Surrogate-model predictions

InGaZnO4, B_int, q = +1, ordered crystalline by estimated r2SCAN -> migration energy 1.33 eV
zinc-blende CdTe, interstitial Li next to interstitial Ni by ML-predicted HSE06 -> binding energy (positive if they attract) (Li_i(+1) + Ni_i(0) → Li_i–Ni_i(+1)) 0.1 eV
β-Si3N4, 1NN complex of the Sc_Si substitutional defect with Ti at a site normally held by Si by ML-predicted HSE06 -> energy lowering upon pairing, Sc_Si(+1) + Ti_Si(0) → Sc_Si–Ti_Si(+1) 0.33 eV
polar orthorhombic HfO2, Cd substituting for Hf directly beside As at a site normally held by O by ML-estimated HSE06 (remark: shallow levels aren't counted) -> energy of the -2/-3 transition above the valence band top 3.06 eV
4H-SiC, substitutional F on the Si site immediately neighbouring one F atom in an interstitial position by ML-predicted HSE06 -> fixed-charge binding energy for F_Si(0) + F_i(-1) → F_Si–F_i(-1) 2.16 eV
orthorhombic Si2N2O, interstitial C atom, q = +4 by ML-HSE06 -> activation energy for migration 1.76 eV
quartz-type GeO2, vacant germanium site next to a Fe_i interstitial by ML-HSE06 -> binding energy (positive if they attract) (v_Ge(0) + Fe_i(+1) → v_Ge–Fe_i(+1)) 3.57 eV
α-Al2O3, Sn on Al's site next to interstitial Ni by ML-HSE06 (remark: shallow levels aren't counted) -> +2/+1 charge-state transition energy above the VBM 3.44 eV
zinc-blende SiGe, S on Si's site next to interstitial F, an ordered alloy by surrogate HSE06 -> reaction energy gain for S_Si(0) + F_i(-1) → S_Si–F_i(-1) 0.5 eV
zinc-blende BAs, Ta_i(+2) by ML-estimated r2SCAN -> migration barrier 2.69 eV
monoclinic ZrO2 (P21/c), complex of an I_O substitution and substitutional W on the Zr sublattice by ML-HSE06 (remark: shallow levels aren't counted) -> position of the -1/-2 level above the VBM 4.87 eV
hexagonal La2O3, vacancy-assisted As on La sites (with V_La) [-1] by surrogate r2SCAN -> kinetic barrier to long-range diffusion 2.29 eV
α-quartz SiO2, Ga occupying one Si site with a single Sc atom replacing Si as its nearest neighbour by ML-predicted HSE06 -> neutral binding energy 0.8 eV
cubic diamond (C), Ti_C substitutional defect in the first coordination shell of substitutional Sb on the C site by ML-HSE06 -> binding energy (positive if they attract) (Fermi level at the conduction band's bottom) 1.66 eV
zinc-blende InP, Se_P substitution beside F substituting for P by ML-estimated HSE06 -> energy lowering upon pairing, F_P(0) + Se_P(+1) → F_P–Se_P(+1) 0.48 eV
β-Ga2O3, Ni_int with charge 0 by ML-predicted HSE06 -> rate-limiting migration barrier 0.38 eV
anatase TiO2, complex of In in place of one Ti atom and a H_i interstitial by ML-predicted HSE06 -> pair binding energy at total charge 0 0.15 eV
wurtzite GaN (P63mc), S on N's site next to interstitial Mn by surrogate HSE06 -> binding energy (attraction positive) for S_N(+1) + Mn_i(+3) → S_N–Mn_i(+4) -1.88 eV
w-AlN, nearest-neighbour pair of the Mn_i defect and the W-on-Al substitution by ML-estimated HSE06 (remark: shallow levels aren't counted) -> E(0/-1) − E_VBM 4.73 eV
HfZrO4 (Pc), nearest-neighbor pair of Re substituting for Zr and an As_Hf substitution, an ordered alloy by estimated HSE06 -> binding energy, neutral complex from neutral partners 0.94 eV
zinc-blende GaAs, Na on Ga's site next to Nb on Ga's site by ML-HSE06 (remark: shallow levels aren't counted) -> 0/-1 thermodynamic level (from VBM) 0.94 eV
HfSiO4 (I41/amd), Mg atom occupying a Hf site next to Ti substituting for Si by ML-estimated HSE06 -> binding energy (positive if they attract) (Mg_Hf(+1) + Ti_Si(0) → Mg_Hf–Ti_Si(+1)) 0.51 eV
diamond-cubic Ge (Fd-3m), one B atom in place of a host Ge atom directly beside Mn at an interstitial site by ML-predicted HSE06 -> binding energy (positive if they attract) (B_Ge(-1) + Mn_i(+2) → B_Ge–Mn_i(+1)) 0.7 eV
NiSi (Pnma), Ni-site O with an adjacent Ni vacancy, orthorhombic by estimated r2SCAN -> migration barrier 2.11 eV
MgO (Fm-3m), germanium replacing a magnesium atom next to lithium substituting for magnesium by ML-estimated HSE06 -> binding energy at E_F = the conduction band's bottom -0.67 eV
wurtzite ZnO (P63mc), Zn atom at an interstitial site beside Sr on the Zn site by ML-estimated HSE06 -> binding energy at E_F = the conduction band's bottom 0.38 eV
ZnSe (F-43m), interstitial tin diffusion, zinc-blende, charge 0 by surrogate r2SCAN -> migration barrier 0.72 eV
bixbyite In2O3, Ca on the In sublattice paired with the Ti-on-In substitution at nearest-neighbour distance by ML-estimated HSE06 -> binding energy in the neutral charge state 2.56 eV
garnet Y3Al5O12, +1 state of Br on O moving with a neighbouring V_O by ML-predicted HSE06 -> migration enthalpy 3.69 eV
rhombohedral LaAlO3 (R-3c), C substituting for La with one In atom in place of a host La atom as its nearest neighbour by surrogate HSE06 -> binding energy of the complex formed via C_La(+2) + In_La(0) → C_La–In_La(+2) 0.45 eV
litharge-type SnO, Mg-on-Sn substitution immediately neighbouring substitutional As on the Sn site by ML-predicted HSE06 -> binding energy for all-neutral constituents 0.29 eV
C-type Sc2O3, nearest-neighbour pair of the V_Sc defect and Mo occupying one Sc site by ML-estimated HSE06 (remark: shallow levels aren't counted) -> E(-1/-2) − E_VBM 3.46 eV